Estimates for ideal, clean interfaces

[surrogate r2SCAN+rVV10] film of Nb5Te4 (110) on GdGaO3 (100) (remark: this method failed a lab check: work of separation): work of separation (WoS) = 0.9 J/m^2
[surrogate r2SCAN+rVV10] film of Ni3S2 (10-11) on WN (0001): work of separation (WoS) = 3.4 J/m^2
[surrogate r2SCAN+rVV10] film of LuMg (111) on FeAs2 (001) (remark: this method failed a lab check: work of separation): work of separation (WoS) = 3.7 J/m^2
[surrogate r2SCAN+rVV10] I4/mmm Sm2O2Te(101) on I4/mmm Bi2O2Se(101): work of separation (WoS) = 1.5 J/m^2